Q: What does ML-HSE06 with spin-orbit coupling give for Sr$_4$Sb$_2$O [I4/mmm]?
A: The predicted energy gap is 1.36 eV.

Task: estimate the ML-HSE06 on a learned potential's paths result for migration of the Zn vacancy in Zn$_4$Be$_8$Po$_3$Te$_9$ [R$\bar{3}$m] (ion charge: 2, path: the easiest).
Answer: migration energy 1.12 eV

Q: What does ML-DFT (r2SCAN) give for Ni$_2$Fe$_2$Ta$_3$Mg$_2$La$_2$Sb$_5$S$_2$ [I$\bar{4}$m2]?
A: The formation energy is -0.75 eV/atom.

Q: What does ML-r2SCAN+U give for the (20-1) surface of RhNb3O10 [Pm] (from the bulk band edges)?
A: The IP is 7.36 eV.

Q: What does ML-r2SCAN+rVV10 give for a single technetium impurity atom in Bi (bismuth) [R$\bar{3}$m]?
A: The dissolution energy from the elemental solute is 2.60 eV.

Q: What does ML-DFT (r2SCAN) give for PbLiSb(1 0 2) [P4/nmm]?
A: The E$_{surf}$ is 0.31 J/m2.

Q: What does ML-DFT (r2SCAN) give for Bi$_2$Ti$_6$O(1 0 0) [Fm$\bar{3}$m]?
A: The E$_{surf}$ is 1.14 J/m2.

Task: estimate the ML-r2SCAN+rVV10 with HSE06 band edges result for AgYTe$_2$(101) (P$\bar{4}$2$_1$m) covered by Rh(111) (Fm$\bar{3}$m) (remark: this method failed a lab check).
Answer: n-type SBH 0.77 eV

Task: estimate the ML-DFT (r2SCAN) result for AlPTe$_4$ [P$\bar{4}$2c].
Answer: electronic contribution to the dielectric constant from r2SCAN 8.00

Task: estimate the ML-r2SCAN+U result for SnPt$_4$Ba$_{27}$O$_{32}$ [Cmmm].
Answer: incompressibility 79 GPa

Q: What does ML-r2SCAN+rVV10 give for SnTl$_3$Rb$_3$I$_8$ [R$\bar{3}$m]?
A: The formation energy is -1.06 eV/atom.

Task: estimate the ML-DFT (r2SCAN) result for the (001) surface of CsPO2S [P-1] (from the bulk band edges).
Answer: IP 5.79 eV

Task: estimate the ML-r2SCAN+rVV10 with HSE06 band edges result for Pnma SrHfO3(010) on I4/mmm Ba4Sb2O(001).
Answer: VBO (film relative to the substrate) -4.12 eV

Task: estimate the ML-DFT (r2SCAN) result for AuPtNi$_{51}$La$_{21}$(0 0 1) [C2/m].
Answer: E$_{vac}$ − E$_F$ 2.80 eV

Task: estimate the ML-DFT (r2SCAN) result for Ag$_7$Sc$_{36}$Se$_8$S$_{14}$ [P2/m].
Answer: predicted energy gap 0.00 eV

Q: What does an ML model of a learned potential give for melt-quenched amorphous yttrium silicon oxynitride (Si/(Y+Si) = 0.38, N/(N+O) = 0.19)?
A: The density (d) is 4.38 g cm⁻³.

Task: estimate the ML-r2SCAN+rVV10 result for Re$_{13}$O$_{20}$ [P6$_3$/mmc].
Answer: shear modulus G 86 GPa

Q: What does ML-r2SCAN+rVV10 give for Sc3Bi2TeSeBr11 [P-3m1]?
A: The hole effective mass is 2.59 m_0.

Task: estimate the ML-r2SCAN+rVV10 result for amorphous Si67Al20B13 oxide (remark: a learned potential made the glass).
Answer: ΔE$_f$ -2.94 eV/atom

Task: estimate the ML-DFT (r2SCAN) result for a neutral C vacancy in Ti4CuInC2 [P-6m2] (C-rich).
Answer: formation energy 3.30 eV

Task: estimate the ML-r2SCAN+rVV10 result for a two-layer PtZrS$_4$ slab (remark: this method failed a lab check).
Answer: interlayer separation energy 0.305 J/m2

Task: estimate the ML-r2SCAN+U result for FeNbO4 [Pmmn] (remark: without LO-TO splitting).
Answer: highest-frequency Γ mode without LO–TO splitting 831 cm-1

Q: What does ML-DFT (r2SCAN) give for Ca$_5$Ba$_7$ [Cmmm]?
A: The incompressibility is 10.6 GPa.

Task: estimate the ML-r2SCAN with hybrid band edges result for a film of a-Al$_{0.8}$Si$_{0.2}$O$_{1.6}$ on 1L MoTe$_2$ (remark: a learned potential made the glass; this method failed a lab check).
Answer: CBO (insulator relative to the semiconductor) 1.60 eV

Task: estimate the ML-DFT (r2SCAN) result for the Y-Mn-Al compound YMnAl3 [#62].
Answer: formation energy -0.38 eV/atom

Task: estimate the ML-DFT (r2SCAN) result for Br in Rh at 900 K.
Answer: grain boundary segregation free energy -1.35 eV

Task: estimate the ML-r2SCANh result for PbCs$_2$O$_3$ [Cmc2$_1$] (remark: without LO-TO splitting).
Answer: highest-frequency Γ mode without LO–TO splitting 605 cm-1

Task: estimate the ML-DFT (r2SCAN) result for CdZnBe$_4$MgS$_7$ [Fdd2].
Answer: electron effective mass m* 0.49 m_0

Q: What does ML-r2SCAN+rVV10 give for melt-quenched amorphous In$_{0.56}$Si$_{0.33}$Sb$_{0.11}$ (remark: a learned potential made the glass)?
A: The ΔE$_f$ is 0.11 eV/atom.

Task: estimate the ML-DFT (r2SCAN) result for Nb$_{14}$TaZrSiGe [P4/mmm].
Answer: incompressibility 172 GPa

Q: What does ML-r2SCAN+rVV10 give for a CuPN$_2$(101) (I$\bar{4}$2d)/As$_2$S$_3$(010) (P2$_1$/c) stack (remark: this method failed a lab check)?
A: The work of interfacial separation is 0.87 J/m2.

Task: estimate the ML-r2SCAN with HSE06 band edges result for an O$_\text{i}$ center in GdBO$_3$ (gadolinium borate) [P2$_1$/m] (in the growth that favours it most) (remark: further charges may be stable).
Answer: energy of defect formation with the Fermi level at the gap centre 0.40 eV